Surrogate-model predictions

the ZnSe(100) [F-43m]/HfO2(001) [P42/nmc] interface was studied in surrogate r2SCAN+rVV10, where its work of separation equals 0.5 J/m^2. the Fe2B(211) [I4/mcm]/GeO2(10-10) [P3121] interface was studied in surrogate r2SCAN+rVV10 (remark: this method failed a lab check: work of separation), where its work of separation equals 2.6 J/m^2. Within surrogate r2SCAN+rVV10, I4/mcm TiSb2(112) on P3121 IrGe4(0001) is found to have a work of separation of 1.9 J/m^2. Within surrogate r2SCAN+rVV10, Fm-3m Ac(111) on P-4m2 AlGaAs2(001) [zincblende (100)] (remark: this method failed a lab check: work of separation) is found to have a work of separation of 1.9 J/m^2. the La2SiO5(−101) (X1 oxyorthosilicate type)–Ni(001) interface was studied in surrogate r2SCAN+rVV10 (remark: this method failed a lab check: a work of adhesion's change between two substrates), where its work of separation equals 1.5 J/m^2. the WC(10-11) [P-6m2]/Ti6Ge5(010) [Ibam] interface was studied in surrogate r2SCAN+rVV10, where its work of separation equals 3.8 J/m^2. the Pd(111) [Fm-3m]/CaCl2(110) [Pnnm] interface was studied in surrogate r2SCAN+rVV10 (remark: this method failed a lab check: work of separation), where its work of separation equals 0.6 J/m^2. Within surrogate r2SCAN+rVV10, the HoN(100) [Fm-3m]/Ba2ZnBi2(011) [Ibam] interface is found to have a work of separation of 0.7 J/m^2.